Compound & Space group & System & Theory & Remark & Result \\
\hline
K3Sc9Al4As10 & Pm-3, #200 & - & ML-r2SCAN+rVV10 & - & predicted band gap 0.00 eV \\
In0.1875Al0.125Ga0.6875As/Al0.0625Ga0.9375As on a (110) Al0.9375Ga0.0625P substrate & - & - & ML-HSE06 + spin-orbit coupling & this method failed a lab check & CBO (Al0.0625Ga0.9375As relative to In0.1875Al0.125Ga0.6875As) 0.19 eV \\
BaSr4Mg3Zn2Pd12 & C2/m, #12 & - & ML-r2SCAN & - & ΔEf -0.60 eV/atom \\
LiRhZn2 & Fm-3m, #225 & neutral vacant Li site, Li-rich & ML-r2SCAN & - & formation energy E_f 1.07 eV \\
Cs2AuO2 & I4/mmm, #139 & - & ML-r2SCAN+rVV10 & - & bulk modulus B 25.5 GPa \\
Gd3AlO6 & Cmc21 & - & ML-r2SCAN+U & - & bulk modulus B 146 GPa \\
KH7C3O3 & C2/m, #12 & vacant O site, in the growth that favours it most & ML-r2SCAN with HSE06 band edges & further charges may be stable & E_form (EF at midgap) 1.50 eV \\
β-Al1.5In0.25Ga0.25O3/β-Al0.75In0.25GaO3 on a (001) β-In0.75Ga1.25Te3 substrate & - & - & an ML model of a dielectric-dependent hybrid + spin-orbit coupling & this method failed a lab check & CBO (β-Al0.75In0.25GaO3 relative to β-Al1.5In0.25Ga0.25O3) -0.39 eV \\
Zr3BBi & Cmcm, #63 & - & ML-r2SCAN & - & ΔEf -0.59 eV/atom \\
Mn & I-43m, #217 & bismuth dissolved at low concentration & ML-r2SCAN & - & solution enthalpy referenced to the pure solute element 0.65 eV \\
Fm-3m ZrB12(110) on P-3m1 Cs2PtC2(10-10) & - & - & ML-r2SCAN+rVV10 with HSE06 band edges & this method failed a lab check & Schottky barrier Φn 1.25 eV \\
Th13S24 & R3m, #160 & - & ML-r2SCAN & - & predicted band gap 0.00 eV \\
amorphous Nb66Si20Ta8Ga6 oxide & - & - & ML-r2SCAN+rVV10 & a learned potential made the glass & density 4.04 g/cc \\
a-As13Te33Se45S9 & - & - & ML-r2SCAN+D3 & a learned potential made the glass & predicted Eg (without band tails) 1.19 eV \\
YGeF7 & P2_1/c, #14 & - & ML-r2SCAN & - & hole effective mass 20.8 mₑ \\
Lu5Si3 on InGaP2(110) & - & - & ML-r2SCAN with HSE06 band edges & this method failed a lab check & Schottky barrier Φn 0.70 eV \\
GaP(001) with a RhSn overlayer & - & - & ML-r2SCAN & - & interfacial energy per unit area (γ_int) 0.93 J m-2 \\
CuAl3Sb2Te2 & P-4m2, #115 & - & ML-r2SCAN+rVV10 & without LO-TO splitting & highest phonon wavenumber at q = 0 (without LO–TO splitting) 350 cm-1 \\
Ba4SrO5 & I4/m & La on O's site, in the growth that favours it most & ML-r2SCAN with HSE06 band edges & further charges may be stable & E_form (EF at midgap) 1.04 eV \\
amorphous 94.2SiO2·4.7Al2O3·1TiO2 & - & - & ML-HSE06 & a learned potential made the glass & predicted E_gap (incl. tail states) 5.62 eV \\
I-43d Bi4Ge3O12(100) on Fd-3m Ge(100) & - & - & ML-r2SCAN+rVV10 with HSE06 band edges & - & VBO (Bi4Ge3O12 relative to Ge) -2.95 eV \\
C4H12N2O13Sr2 & P-1 & at 300 K & ML-r2SCAN & - & monoisotopic lattice thermal conductivity 1.09 W/mK \\
Rh(111) on B-ended ZrB2(0001) (aluminium diboride structure) & - & - & ML-r2SCAN+rVV10 & this method failed a lab check & work of separation W_sep 5.37 J m-2 \\
Al3BiO6(0001) surface & R-3c, #167 & - & ML-r2SCAN & - & surface energy per unit area 0.76 J m-2 \\
film of a-Nb0.8Ge0.2O1.46N0.63 on 4H-SiC & - & - & ML-r2SCAN with hybrid band edges & a learned potential made the glass; this method failed a lab check & conduction band offset (barrier for electrons) -0.54 eV \\
NiPt2Cu3 & P4/mmm & (100) surface & ML-r2SCAN & - & WF 4.76 eV \\
amorphous 47.3TiO2·42.9ZrO2·9.9Nb2O5 & - & - & ML-r2SCAN & a learned potential made the glass & static dielectric constant 26.3 \\
In0.4375Ga0.5625As0.6875P0.3125/GaAs on a (001) GaAs substrate & - & - & ML-HSE06 + spin-orbit coupling & this method failed a lab check & VBO (In0.4375Ga0.5625As0.6875P0.3125 relative to GaAs) -0.01 eV \\
Sr4CaAg(31-2) surface & C2/c, #15 & - & an ML model of the study of adsorption in HSE06 (starting from r2SCAN's structures) & - & adsorption energy E_ads of O at the HSE06 level -2.67 eV \\
Co49Al41P10 amorphous alloy & - & - & ML-r2SCAN & a learned potential made the glass & density 5.85 g/cc \\
Tl2InCrCl6 & R-3, #148 & - & ML-r2SCAN+rVV10 & without LO-TO splitting & highest phonon wavenumber at q = 0 (without LO–TO splitting) 316 cm-1 \\
SrC4N6 & P4_2/mnm, #136 & - & ML-HSE06 & - & ε∞ 2.55 \\